Rough figures, taken from calculations and perturbed at random.

Within the approximate HSE approximation, the transition level ε(-/2-) measured from the VBM for a nearest-neighbor C_N–N_O pair in Si₂N₂O (disilicon dinitride oxide) (Cmc2₁, No. 36) takes the value 3.0 eV.
Note that the approximate r2SCAN+rVV10 unrelaxed work of adhesion for 1L-BiOCl supported on scandium (0001) (remark: the sheet didn't stay whole) is 4.90 J m⁻².
The approximate HSE metastable transition level ε(4+/3+) measured from the VBM for N on O's site in anatase TiO2 (I41/amd) is about 1.93 eV.
As for C on N's site next to Mg on B's site in BN (F-43m), the pair binding energy (C_N× + Mg_B′ ⇌ (C_N-Mg_B)′, positive if bound) with approximate HSE comes out at 0.64 eV.
Density functional theory with approximate r²SCAN puts the pair binding energy (F_O• + V_O•• ⇌ (F_O-V_O)•••, positive if bound) for a nearest-neighbor F_O–V_O pair in tetragonal strontium titanate (I4/mcm, No. 140) (remark: sensitive to the host's soft mode; the perfect host can distort, which the reference lacks) at about -0.33 eV.
[approximate HSE06 (VASP, unrelaxed)] The impurity segregation energy from the bulk for the B-for-Ge substitution on the amorphous side of the Ti₀.₅₀(Si,Ge)0.50/Si₀.₅Ge₀.₅ junction (sample 13, site 3, local environment: 5 Ti, 1 Ge, 1 Si) is -0.61 eV.
The approximate r2SCAN (VASP, on a learned potential's structure, cutoff ev: 450, mesh ang: 32, semicore: True) value of the average segregation energy per defect for the Ru (101̄1) grain boundary with C segregated to interstitial sites 1 and 2 is -0.7 eV.
For reference, the approximate HSE pair binding energy (neutral pair from neutral constituents, positive if bound) for a nearest-neighbor Ga_Cd–Ga_Cd pair in CdTe (cadmium telluride) is -0.1 eV.
